Estimates for ideal, clean interfaces

## Pm-3m ZrIr3(100) on P63/mmc GaSe(0001)
ML-predicted r2SCAN+rVV10 results
remark: this method failed a lab check: work of separation
work of separation (WoS): 1.2 J m⁻²